Cd$_{3}$SeS$_{2}$ [Cc], interstitial zinc (Zn$_\text{i}$)
functional: an ML model of the study of a defect (r2SCAN+rVV10, against HSE06's band edges)
remark: further charges may be stable
defect formation energy at mid-gap under the most favorable growth conditions: 0.79 eV

RbCO2F [Pnma], (100) surface
functional: ML-r2SCAN
ionization potential (IP): 6.20 eV

film of Pm$\bar{3}$m LuMg(100) on R$\bar{3}$c AlF$_{3}$(01$\bar{1}$2)
functional: ML-r2SCAN+rVV10 with HSE06 band edges
remark: this method failed a lab check
n-type Schottky barrier: 2.51 eV

ZnSbO$_{3}$ [R$\bar{3}$], zinc vacancy migration, ion charge: 2, path: the easiest
functional: ML-r2SCAN on a learned potential's paths
diffusion barrier: 1.21 eV

ordered Rb$_{2}$Hg$_{0.5}$Zn$_{0.5}$Te [R$\bar{3}$m], neutral tellurium vacancy (V$_\text{Te}$), Te-rich
functional: ML-r2SCAN+rVV10
formation energy: 3.81 eV

AgZn4Ga2 [P1]
functional: ML-r2SCAN
heat of formation: 0.06 eV atom⁻¹

Li$_{2}$Ba$_{3}$Zr(PO$_{4}$)$_{4}$ [P$\bar{1}$]
functional: ML-HSE06
clamped-ion dielectric permittivity ε(∞): 2.74

1L PtS$_{2}$ on a Mg(10$\bar{1}$0) electrode
functional: ML-r2SCAN+rVV10
work of adhesion W$_{adh}$ for rigid separation: 1.71 J m-2

Ba$_{4}$Nb$_{6}$O$_{13}$ [I4mm]
functional: ML-LDA
predicted E$_{g}$: 0.00 eV

Re(0001) in contact with C(001) (diamond type)
functional: ML-r2SCAN+rVV10 with HSE06 band edges
n-type Schottky barrier: 4.37 eV

(010) Ti$_{2}$B$_{3}$ surface [Cmcm]
functional: ML-r2SCAN
E$_{surf}$: 2.42 J m-2

amorphous Ca$_{0.7}$La$_{0.3}$O$_{1.15}$ gate dielectric on GaN
functional: ML-r2SCAN with hybrid band edges
remark: a learned potential made the glass; this method failed a lab check
conduction band discontinuity (Ca$_{0.7}$La$_{0.3}$O$_{1.15}$ relative to GaN): 1.22 eV

a-Zr$_{0.48}$Al$_{0.37}$Hf$_{0.15}$O$_{1.815}$
functional: ML-r2SCAN+rVV10
remark: a learned potential made the glass
gravimetric density: 5.48 g/cm^3

(100) Li$_{3}$Ag$_{2}$ surface [Cmcm]
functional: ML-r2SCAN+rVV10
work function Φ: 3.15 eV

amorphous Si$_{0.7}$Sr$_{0.3}$O$_{1.7}$ gate dielectric on Si
functional: ML-r2SCAN with hybrid band edges
remark: a learned potential made the glass; this method failed a lab check
conduction band discontinuity (Si$_{0.7}$Sr$_{0.3}$O$_{1.7}$ relative to Si): 2.26 eV

a-Hf$_{0.83}$Ti$_{0.17}$O$_{2}$
functional: ML-r2SCAN+rVV10
remark: a learned potential made the glass
Young's modulus of elasticity: 147 GPa